# Output of a DFT surrogate for real and hypothetical materials (not first-principles results)

Li2(BF4)F(100) surface in I4_1/amd, from the bulk band edges | ML-hybrid DFT (HSE06) | ionization potential 10.5 eV
(H5O2)(BCl4) in P2_1/c | ML-hybrid DFT (HSE06) | estimated band gap 6.6 eV
Ti3Pd2Si3(010) surface in Cmcm | ML-DFT (r2SCAN) | surface energy 1.7 J/m²
GaTiTaO6(110) surface in P4_2nm | ML-DFT (r2SCAN) | surface energy 1.0 J/m²
NiSiF6 in R-3, (01-12) surface | ML-r2SCAN+rVV10 | surface energy 0.6 J/m²
hexagonal Ni3N, N vacancy migration, path: the easiest | ML-r2SCAN on a learned potential's paths | migration barrier 1.4 eV
Sr2TiO(PO4)2 in Cc | ML-DFT (r2SCAN) | shear modulus 55 GPa
Ti2Nb2V4Cd2HgMo in C2/m | ML-DFT (r2SCAN) | plasma frequency 2.3 eV
Al0.5Ga0.5As0.3125P0.6875/Al0.5Ga0.5As0.75Sb0.25 heterojunction, pseudomorphic on Zn0.25Mg0.75S(001) | ML-HSE06 with spin–orbit coupling (remark: this method failed a lab check) | hole barrier from the first layer into the second -0.8 eV
Mg5Al2InPt in R-3m | ML-DFT (r2SCAN) | estimated band gap 0.0 eV
Cs4PbBr6 in R-3c | ML-r2SCAN+rVV10 | mean electron effective mass 1.6 electron masses
monolayer HfS2 on Zn(0001) | ML-r2SCAN+rVV10 with HSE06 band edges (remark: this method failed a lab check) | electron barrier 0.3 eV
glaserite-type Rb3Lu(PO4)2 | ML-DFT (r2SCAN) | hole mass 6 m_e
ThNBr homobilayer | ML-r2SCAN+rVV10 (remark: this method failed a lab check) | work of separation 0.37 J/m²
ordered Mg0.4Cd0.2Zn0.4Se in Imm2 | ML-hybrid DFT (HSE06) | estimated band gap 2.5 eV
RhAsSe in Pca21, Se and Rh on each other's sites, charge: 0 | ML-r2SCAN+rVV10 | energy to exchange two nearby atoms 4.4 eV
film of BaF2(110) on LuNiSb(110) | ML-r2SCAN+rVV10 (remark: this method failed a lab check) | work of separation 1.0 J/m²
PdGeO3 in Pnma | ML-hybrid DFT (HSE06) | estimated band gap 2.4 eV
LiScS2 in R3m | ML-DFT (r2SCAN) | formation energy -2.0 eV per atom
AuSb on amorphous ZrO2 | ML-DFT (r2SCAN) (remark: a learned potential made the glass; this method failed a lab check) | effective work function 4.6 eV
BaZn2As2(100) surface in P2_1, from the bulk band edges | ML-hybrid DFT (HSE06) | ionization potential 3.7 eV
CoAlSe(20-1) surface in P2/m | ML-DFT (r2SCAN) | work function 4.9 eV
66.7SiO2·20B2O3·13.3Lu2O3 glass | ML-r2SCAN+rVV10 (remark: a learned potential made the glass) | formation energy -3.0 eV/atom
Ge12As4Sb46Se38 glass | ML-r2SCAN+rVV10 (remark: a learned potential made the glass) | density 5.4 g/cm³
Cd3BeSe4 in I-42m, (312) surface | ML-r2SCAN+rVV10 | surface energy 0.6 J/m²
Ta3GaC2 in P63/mmc | ML-DFT (r2SCAN) | resistivity at 300 K 36 μΩ cm
PbZr0.25Ti0.75O3/K0.5Na0.5TaO3 on PrScO3(001) | an ML model of a dielectric-dependent hybrid with spin–orbit coupling (remark: this method failed a lab check) | hole barrier from the first layer into the second 1.0 eV
O-terminated diamond(110) covered by HfGe | ML-DFT (r2SCAN) | interface energy -3.6 J/m²
PbCdZn4HgIn8Se20 in I-4 | ML-hybrid DFT (HSE06) | estimated band gap 1.0 eV
film of SrGa2Te4(010) on V3Si(111) | ML-r2SCAN+rVV10 (remark: this method failed a lab check) | work of separation 1.9 J/m²
Mo2B2O9 in Pm, at 300 K | ML-DFT (r2SCAN) | isotopically pure lattice thermal conductivity 4 W/(m K)
CsCa3TlHgBiTe2 in P2_1/c | ML-r2SCAN+rVV10 | hole mass 0.8 m_e